These calculated values have been blurred a little, so none is exact.

The table lists the approximate DFT-r2SCAN energy of the lowest-lying structure found with net charge 0 and pair distance 4.34 Å, referenced to the closest pair for the complex formed by a nitrogen-on-oxygen substitution and a chlorine-on-oxygen substitution in sapphire (Al2O3) as 0.37 eV.
Using approximate r2SCAN+rVV10 with HSE06 band edges, we find that the electron injection barrier for a B2 TbMg(111) contact on trigonal La2O3(0001) (remark: this method failed a lab check: a barrier's change between two metals on one substrate; 4f levels left out) is about 1.08 eV.
When a vacancy of Hf next to interstitial H in monoclinic HfO2 (P21/c) is treated with approximate DFT-HSE06, the E_CBM - E(-/3-) is 4.32 eV.
[approximate HSE06 + spin-orbit coupling] The E_seg relative to the bulk for the phosphorus dopant occupying silicon site 21 (surrounded by 6 Ti, 1 Ge and 1 Si) in the film of an a-Ti0.50(Si,Ge)0.50-on-Si0.5Ge0.5 contact (wide sample 3) is -0.92 eV.
For the n-SBH change of In substituting for Ge in plane 3 at the interface of amorphous Ti0.33(Si,Ge)0.67 on Si0.5Ge0.5 (site 4, with 1 Ti, 1 Ge and 3 Si neighbors, sample 4), approximate r2SCAN (Ansatz, unrelaxed) yields about 0.47 eV.
What does approximate PBE0 give for the binding energy ((V_La–V_O)′′′ from V_La′′′ + V_O^{×}, positive if bound) of an oxygen–lanthanum divacancy in hexagonal La2O3? -0.4 eV.
Using approximate DFT-HSE06, we find that the E(0/2-) - E_VBM for the complex formed by a phosphorus-on-silicon substitution and a nitrogen-on-oxygen substitution in zircon-type HfSiO4 is 6.2 eV.
In the case of an In2Se3-tet/MoSe2 van der Waals heterostructure (remark: this method failed a lab check: barrier for holes), the band offset VBM(MoSe2) − VBM(In2Se3-tet) from approximate r2SCAN+rVV10 with HSE06 band edges is -0.01 eV.
Approximate DFT-r2SCAN puts the activation energy of the diffusion coefficient for Mo migration by the vacancy mechanism in Ni (Fm-3m, fcc, on Ni's site, paired with a vacancy of Ni) at 2.91 eV.
In this work, the ΔEm for 3D migration for Ge migration by the vacancy mechanism in AlAs (F-43m, zinc-blende, on Al's site, paired with a vacancy of Al, charge -2) at the approximate DFT-HSE06 level is 2.09 eV.
Applied to copper diffusing interstitially in diamond-cubic C (#227, q=0, unpaired electrons: 1), approximate DFT-r2SCAN gives the ΔEm for 3D migration as about 0.13 eV.
Our approximate DFT-r2SCAN estimate of the ΔEm for 3D migration for fluorine diffusing interstitially in hcp Co (#194) is 0.57 eV.
The approximate DFT-HSE06 number for the metastable E_CBM - E(2-/3-) of a carbon-on-lanthanum substitution in A-type La2O3 (remark: C_La(-3) can rearrange into a lower defect; C_La can rearrange into a lower defect; the host may rearrange around C_La(-3)) is 1.91 eV.
Within the approximate DFT-HSE06 approximation, the band line-up shift (Si0.5Ge0.5 minus Si) for the Si0.5Ge0.5/Si(110) heterostructure with an interfacial Ge or Si atom replaced by Sn (at a coverage of 1.19 × 10¹⁴ atoms cm⁻²) (remark: the alloy is an ordered stand-in) takes the value about 0.00 eV.
Property: n-SBH change; system: C_Ge at the a-Ti0.50(Si,Ge)0.50/Si0.5Ge0.5 contact (plane 2, site 5, 3 Ge + 1 Si neighbours, wide sample 9); approximate r2SCAN (Ansatz, on VASP's structure) value: about 0.0 eV.
